Estimates only: a machine-learned model predicted what each named method would give, and no value below is a calculation or measurement. Some random noise has been added.

We report the ML-HSE06 pair binding energy for substitutional Fe on the Hf site with an empty Si lattice site as its nearest neighbour in HfSiO4 (remark: all defects neutral) as 1.6 eV.
For a complex of P on the O sublattice and C at a site normally held by Be at nearest-neighbour separation in wurtzite BeO, the defect-pair binding energy (all species neutral, positive for attraction) at the ML-HSE06 level of theory is 6.67 eV.
For a defect pair in BN (P63/mmc) with substitutional Si on the N site next to Au at a site normally held by B, the ML-HSE06 pair dissociation energy (energy needed to split the neutral pair into isolated neutral defects) is 4.94 eV.
If ML-HSE06 is used for substitutional Sr on the Al site and Bi occupying one Al site in adjacent positions in the AlN lattice, the resulting association energy (energy released on pairing, with all species neutral) is about 4.39 eV.
The ML-HSE06 data give the pair binding energy (energy of the isolated neutral defects minus that of the neutral pair) for a defect pair in bulk hexagonal BN with H at an interstitial site next to one Ga atom in place of a host B atom as 1.5 eV.
The defect-pair binding energy obtained with ML-HSE06 for a single Fe interstitial in the first coordination shell of In on the Sn sublattice in litharge-type SnO (remark: all defects neutral) is 1.2 eV.
The table lists the ML-HSE06 binding energy (drop in energy from two distant neutral defects to one neutral pair) for the 1NN complex of Zn at a site normally held by Sn with the Sc_i defect in rutile SnO2 as 5.50 eV.
Checked the ML-HSE06 defect-pair binding energy for the Ta-on-Al substitution and interstitial Zr side by side in Al2O3 (R-3c) (remark: all defects neutral) and got 1.7 eV.
Using ML-HSE06, we find that the binding energy (neutral pair relative to its separate neutral parts, positive if bound) for Au on the W sublattice in the first coordination shell of Te substituting for Se in bulk 2H-WSe2 is 0.60 eV.
Method: ML-HSE06; property: pair binding energy; structure: a vacant O site with In occupying one N site as its nearest neighbour in Si2N2O (Cmc21) (remark: all defects neutral); value: 2.89 eV.
In ML-HSE06, the defect binding energy (pair and separate parts all uncharged, positive means bound) associated with Se at a site normally held by O and an extra Ti atom between lattice sites in adjacent positions in the bixbyite Sc2O3 lattice is 0.4 eV.
The ML-HSE06 neutral-pair binding energy for hafnon, HfSiO4 with the S interstitial sitting right next to an extra Ni atom between lattice sites is 4.21 eV.
When substitutional Si on the O site in the first coordination shell of the C-on-O substitution in rhombohedral LaAlO3 (remark: all defects neutral) is treated with ML-HSE06, the binding energy is 2.7 eV.
The neutral-state binding energy for Mo at an interstitial site and an interstitial Nb atom in adjacent positions in the CeO2 lattice, according to ML-HSE06, is 0.3 eV.
The ML-HSE06 number for the neutral complex binding energy of zinc-blende GaAs with Y occupying one Ga site sitting right next to the Al_Ga substitutional defect is 0.00 eV.
